Calculated results with some random noise added

formula; space group; system; method; remark; result
polar orthorhombic HfO2; Pca21; substitutional Ti on the Hf site adjacent to the Zr-on-Hf substitution; approximate HSE06; the host may rearrange around Ti_Hf(+2); binding energy (Fermi level at the host's own trapped hole's level) 0.11 eV
4H-SiC; P63mc; C_Si-C_i complex; approximate HSE06; -; binding energy in the neutral charge state 3.36 eV